Values estimated by a neural network for real and hypothetical materials.

ML-r2SCAN with HSE06 band edges run on ZnBeSi₂N₄ (Pna2₁), Be self-interstitial, in the growth limit that most favours this defect (remark: further charges may be stable) finished: formation energy ΔE_f with the Fermi level at the center of the bandgap = 3.72 eV
ML-r2SCAN with HSE06 band edges run on Ba₂Mg₁₀Be₅Cd₃S₂₀ (P4/mmm), Pb dopant on a S site, in the growth limit that most favours this defect (remark: further charges may be stable) finished: formation energy ΔE_f with the Fermi level at the center of the bandgap = 2.89 eV
ML-r2SCAN with HSE06 band edges run on Sr7Zr(BO3)6 (R-3), La on Sr's site, in the growth that favours it most (remark: further charges may be stable) finished: formation energy ΔE_f with the Fermi level at the center of the bandgap = -0.72 eV
an ML model of the study of a defect (r2SCAN, against HSE06's band edges) run on La₄In₄O₁₀NF (Pm), H in an interstitial position (remark: further charges may be stable) finished: formation energy of the defect with the Fermi level at mid-gap, under growth conditions that favour it = 0.47 eV
ML-r2SCAN+rVV10 with HSE06 band edges run on Ba₂GeAs₂ (P2₁/c), H in an interstitial position, in the growth limit that most favours this defect (remark: further charges may be stable) finished: formation energy ΔE_f with the Fermi level at the center of the bandgap = 1.17 eV
an ML model of the study of a defect (r2SCAN, against HSE06's band edges) run on AgMg₂InSe₄ (Cm), Hf dopant on an In site (remark: further charges may be stable) finished: formation energy of the defect with the Fermi level at mid-gap, under growth conditions that favour it = 1.16 eV
ML-r2SCAN with HSE06 band edges run on ZnBeGe₂N₄ (I4̄), H in an interstitial position, in the growth limit that most favours this defect (remark: further charges may be stable) finished: formation energy ΔE_f with the Fermi level at the center of the bandgap = 1.55 eV
ML-r2SCAN+rVV10 with HSE06 band edges run on Mg2V3Si10P20 (R3m), interstitial V, in the growth that favours it most (remark: further charges may be stable) finished: formation energy ΔE_f with the Fermi level at the center of the bandgap = 1.69 eV
ML-r2SCAN with HSE06 band edges run on KGeSb (P6₃mc), Ge vacancy, in the growth limit that most favours this defect (remark: further charges may be stable) finished: formation energy ΔE_f with the Fermi level at the center of the bandgap = 0.80 eV
an ML model of the study of a defect (r2SCAN, against HSE06's band edges, with one trapped carrier's self-interaction removed) run on Mg₂AsN₃ (Cmc2₁), Se dopant on an As site (remark: further charges may be stable) finished: formation energy of the defect with the Fermi level at mid-gap, under growth conditions that favour it = 2.84 eV
an ML model of the study of a defect (r2SCAN, against HSE06's band edges) run on Li₂BeCl₄ (Pnma), H in an interstitial position (remark: further charges may be stable) finished: formation energy of the defect with the Fermi level at mid-gap, under growth conditions that favour it = 2.49 eV
an ML model of the study of a defect (r2SCAN+rVV10, against HSE06's band edges) run on Cu₂CdSiTe₂Se₂ (C2), C in an interstitial position (remark: further charges may be stable) finished: formation energy of the defect with the Fermi level at mid-gap, under growth conditions that favour it = 4.02 eV
ML-r2SCAN with HSE06 band edges run on Na6CdCl8 (Fm-3m), Li on Cd's site, in the growth that favours it most (remark: further charges may be stable) finished: formation energy ΔE_f with the Fermi level at the center of the bandgap = 0.52 eV
ML-r2SCAN+rVV10 with HSE06 band edges run on Ba₃Ti₂S₇ (Cmmm), La dopant on a Ba site, in the growth limit that most favours this defect (remark: further charges may be stable) finished: formation energy ΔE_f with the Fermi level at the center of the bandgap = -0.67 eV
ML-r2SCAN with HSE06 band edges run on RbSrAsS₄ (P2₁/m), S vacancy, in the growth limit that most favours this defect (remark: further charges may be stable) finished: formation energy ΔE_f with the Fermi level at the center of the bandgap = 0.71 eV
ML-r2SCAN+rVV10 with HSE06 band edges run on Hg₄BaSe₅ (I4̄), Ba self-interstitial, in the growth limit that most favours this defect (remark: further charges may be stable) finished: formation energy ΔE_f with the Fermi level at the center of the bandgap = 0.99 eV
an ML model of the study of a defect (r2SCAN, against HSE06's band edges) run on GdY₃O₆ (C2), H in an interstitial position (remark: further charges may be stable) finished: formation energy of the defect with the Fermi level at mid-gap, under growth conditions that favour it = 0.94 eV
ML-r2SCAN+rVV10 with HSE06 band edges run on CsRb₂NaH₄S₄ (I4/m), antisite Cs on the Rb sublattice, in the growth limit that most favours this defect (remark: further charges may be stable) finished: formation energy ΔE_f with the Fermi level at the center of the bandgap = 0.09 eV
ML-r2SCAN with HSE06 band edges run on AgCr₃O₈ (P2₁/c), O vacancy, in the growth limit that most favours this defect (remark: further charges may be stable) finished: formation energy ΔE_f with the Fermi level at the center of the bandgap = 1.91 eV
ML-r2SCAN with HSE06 band edges run on CsRbZn₈Ag₆F₂₄ (Cm), F vacancy, in the growth limit that most favours this defect (remark: further charges may be stable) finished: formation energy ΔE_f with the Fermi level at the center of the bandgap = 1.12 eV
ML-r2SCAN with HSE06 band edges run on Mg₅FeS₆ (C2/m), antisite Fe on the S sublattice, in the growth limit that most favours this defect (remark: further charges may be stable) finished: formation energy ΔE_f with the Fermi level at the center of the bandgap = 3.20 eV
ML-r2SCAN with HSE06 band edges run on Na3RhCl6 (P-31c), interstitial H, in the growth that favours it most (remark: further charges may be stable) finished: formation energy ΔE_f with the Fermi level at the center of the bandgap = 1.59 eV
ML-r2SCAN+rVV10 with HSE06 band edges run on Mg₃SnP₂Se₂ (P1), antisite Mg on the Sn sublattice, in the growth limit that most favours this defect (remark: further charges may be stable) finished: formation energy ΔE_f with the Fermi level at the center of the bandgap = 2.11 eV
an ML model of the study of a defect (r2SCAN+rVV10, against HSE06's band edges) run on In₅As₃Se₃ (Cm), H in an interstitial position (remark: further charges may be stable) finished: formation energy of the defect with the Fermi level at mid-gap, under growth conditions that favour it = 0.79 eV
ML-r2SCAN with HSE06 band edges run on BiSbSe₂S (C2/m), Bi self-interstitial, in the growth limit that most favours this defect (remark: further charges may be stable) finished: formation energy ΔE_f with the Fermi level at the center of the bandgap = 0.96 eV
an ML model of the study of a defect (r2SCAN, against HSE06's band edges) run on Ga₂SnS (I4̄2d), Mn dopant on a Ga site (remark: further charges may be stable) finished: formation energy of the defect with the Fermi level at mid-gap, under growth conditions that favour it = 0.99 eV
ML-r2SCAN+rVV10 with HSE06 band edges run on KTl2F3 (Immm), interstitial K, in the growth that favours it most (remark: further charges may be stable) finished: formation energy ΔE_f with the Fermi level at the center of the bandgap = 1.47 eV
an ML model of the study of a defect (r2SCAN, against HSE06's band edges) run on Ca2ZnO3 (P-3m1), Cl on O's site (remark: further charges may be stable) finished: formation energy of the defect with the Fermi level at mid-gap, under growth conditions that favour it = 1.26 eV
ML-r2SCAN with HSE06 band edges run on chalcopyrite GaAlP₂, Sn dopant on a Ga site, in the growth limit that most favours this defect (remark: further charges may be stable) finished: formation energy ΔE_f with the Fermi level at the center of the bandgap = 0.22 eV
ML-r2SCAN+rVV10 with HSE06 band edges run on Pa₂Cu₂Hg₂Te₉Mo₂S (C2/c), antisite Cu on the Te sublattice, in the growth limit that most favours this defect (remark: further charges may be stable) finished: formation energy ΔE_f with the Fermi level at the center of the bandgap = 2.16 eV
ML-r2SCAN with HSE06 band edges run on NaBiP₂Se₆ (P2₁), antisite Na on the P sublattice, in the growth limit that most favours this defect (remark: further charges may be stable) finished: formation energy ΔE_f with the Fermi level at the center of the bandgap = 1.56 eV
ML-r2SCAN with HSE06 band edges run on Ca6GeO8 (Fm-3m), interstitial Ca, in the growth that favours it most (remark: further charges may be stable) finished: formation energy ΔE_f with the Fermi level at the center of the bandgap = -0.62 eV